Machine-learning estimates, not calculations

We ran ML-estimated DFT-HSE06 on a defect pair of a substitutional Ga impurity at the Si site and a substitutional Ga impurity at the C site (GaSi–GaC) in 4H-silicon carbide and found that its binding energy (positive if they attract) (between neutral defects) is 1.41 eV.
When a defect pair of a substitutional Sn impurity at the Hf site and a substitutional N impurity at the O site (SnHf–NO) in monoclinic hafnia is calculated with surrogate DFT-HSE06 (remark: shallow levels aren't counted), the transition level above valence band (+3/+2) is 1.4 eV.